1. Zr in P6₃/mmc, no. 194, isolated La impurity: ML-r²SCAN dissolution energy from the elemental solute 0.73 eV
2. Pd in Fm3̄m, no. 225, isolated Hf impurity: ML-r²SCAN dissolution energy from the elemental solute -3.78 eV
3. monolayer GaTe on Cr(100): ML-r2SCAN+rVV10 with HSE06 band edges (remark: this method failed a lab check) electron barrier height 1.05 eV
4. Bi₂OSe₂ in P4/nmm, no. 129: ML-HSE high-frequency dielectric constant 16.1